Estimated by a model fitted to DFT

According to surrogate r2SCAN, interstitial S in charge state 0 in monoclinic ZrO2 has a migration barrier of 1.8 eV. At the ML-r2SCAN level, interstitial Al in the +1 charge state in wurtzite ZnO shows a migration energy of 1.19 eV.